Estimated by a model fitted to DFT

When Pm-3m LaZn(100) on Fm-3m LaMg3(111) is calculated with estimated r2SCAN+rVV10, the work of separation is 2.06 J/m2.
We ran estimated r2SCAN+rVV10 on Y(0001) on Ti2N(101) (anti-rutile structure) (remark: this method has passed no lab check, and failed one on pairs that react) and found that its work of separation is 2.63 J/m2.
When Ni2Ge(100) (Pnma) with a DyH2(110) (Fm-3m) overlayer is calculated with estimated r2SCAN+rVV10, the work of separation is 2.21 J/m2.
We ran estimated r2SCAN+rVV10 on NbTe2(20-1) (C2/m) with an Ir2Si(100) (Pnma) overlayer and found that its work of separation is 1.78 J/m2.
When P-3m1 Sc2C(0001) on Cmcm ScSi(010) is calculated with estimated r2SCAN+rVV10, the work of separation is 1.9 J/m2.
We ran estimated r2SCAN+rVV10 on TbHg(110) (Pm-3m) with a Cr5B3(001) (I4/mcm) overlayer and found that its work of separation is 3.64 J/m2.
We ran estimated r2SCAN+rVV10 on WSi2(110) (I4/mmm) with an AuSn(0001) (P63/mmc) overlayer and found that its work of separation is 2.48 J/m2.
When a Pd(111) coating on SrO-ended SrTiO3(001) (cubic perovskite structure) is calculated with estimated r2SCAN+rVV10 (remark: this method failed a lab check: a work of adhesion's change between two substrates), the work of separation is 1.08 J/m2.
When Co(0001) on MgTiO3(10−14) (ilmenite structure) is calculated with estimated r2SCAN+rVV10 (remark: this method failed a lab check: a work of adhesion's change between two substrates), the work of separation is 1.21 J/m2.
When a Ga(010) coating on YF3(111) (β-YF3 structure) is calculated with estimated r2SCAN+rVV10 (remark: this method failed a lab check: a work of adhesion's change between two substrates), the work of separation is 0.44 J/m2.
When Na3AgO2(110) (Ibam) with a BaTiO3(11-20) (R3m) overlayer is calculated with estimated r2SCAN+rVV10, the work of separation is 1.19 J/m2.
We ran estimated r2SCAN+rVV10 on Pnnm Pd2B(101) on Cmcm TlI(010) (remark: this method failed a lab check: work of separation) and found that its work of separation is 0.83 J/m2.
When InBi(102) (P4/nmm) with a TiGa3(112) (I4/mmm) overlayer is calculated with estimated r2SCAN+rVV10, the work of separation is 1.13 J/m2.
When FeNi3(100) (Pm-3m) with a Ni2Si(001) (Pnma) overlayer is calculated with estimated r2SCAN+rVV10, the work of separation is 4.77 J/m2.
When Cu(110) (Fm-3m) with a Co2AlSi2(0001) (P-3m1) overlayer is calculated with estimated r2SCAN+rVV10, the work of separation is 3.04 J/m2.
When P63/mmc V2AlC(0001) on Fd-3m Ge(111) is calculated with estimated r2SCAN+rVV10 (remark: this method failed a lab check: work of separation), the work of separation is 3.36 J/m2.
When P63/mmc Re(10-10) on P-4m2 Si3Ge(210) [diamond structure (310)] is calculated with estimated r2SCAN+rVV10 (remark: this method failed a lab check: work of separation), the work of separation is 3.9 J/m2.
We ran estimated r2SCAN+rVV10 on GeO2(110) (P42/mnm) with a ScAl3(110) (Pm-3m) overlayer (remark: this method failed a lab check: work of separation) and found that its work of separation is 1.97 J/m2.
We ran estimated r2SCAN+rVV10 on PdAs2(110) (Pa-3) with a Fe3O4(100) (Fd-3m) overlayer and found that its work of separation is 1.11 J/m2.
When Ti4O5(001) (I4/m) with a TmIn3(100) (Pm-3m) overlayer is calculated with estimated r2SCAN+rVV10, the work of separation is 2.06 J/m2.
We ran estimated r2SCAN+rVV10 on PbF2(111) (Fm-3m) with a BaMg2Sb2(0001) (P-3m1) overlayer and found that its work of separation is 0.9 J/m2.
When V3B2(100) (P4/mbm) with a Na(100) (Im-3m) overlayer is calculated with estimated r2SCAN+rVV10, the work of separation is 1.53 J/m2.
When P21/c MoO2(10-1) on Pnma SrCaGe(001) is calculated with estimated r2SCAN+rVV10 (remark: this method failed a lab check: work of separation), the work of separation is 1.58 J/m2.
When SrNiF6(10-10) (R-3m) with a TiSi(001) (Pnma) overlayer is calculated with estimated r2SCAN+rVV10 (remark: this method failed a lab check: work of separation), the work of separation is 2.98 J/m2.
When KErS2(10-14) (R-3m) with a Ti3InN(100) (Pm-3m) overlayer is calculated with estimated r2SCAN+rVV10 (remark: this method failed a lab check: work of separation), the work of separation is 1.52 J/m2.
When Ir(110) (Fm-3m) with a Sb(0001) (R-3m) overlayer is calculated with estimated r2SCAN+rVV10, the work of separation is 2.54 J/m2.
We ran estimated r2SCAN+rVV10 on AlInP2(001) (P-4m2) [zincblende (100)] with a BaNbO3(100) (Pm-3m) overlayer (remark: this method failed a lab check: work of separation) and found that its work of separation is 1.49 J/m2.
We ran estimated r2SCAN+rVV10 on HfN(100) (Fm-3m) with a Cs(100) (Im-3m) overlayer and found that its work of separation is 0.39 J/m2.
When P21/m Bi2In4S9(001) on Pnma Sb2S3(100) is calculated with estimated r2SCAN+rVV10, the work of separation is 0.51 J/m2.
When Fd-3m ZrMo2(111) on Ccce AuSn4(010) is calculated with estimated r2SCAN+rVV10, the work of separation is 3.51 J/m2.
When Fm-3m Pt(111) on Fm-3m VN(100) is calculated with estimated r2SCAN+rVV10, the work of separation is 2.61 J/m2.
We ran estimated r2SCAN+rVV10 on Fm-3m Ag(110) on C2/m BiSe2(10-1) (remark: this method failed a lab check: work of separation) and found that its work of separation is 1.21 J/m2.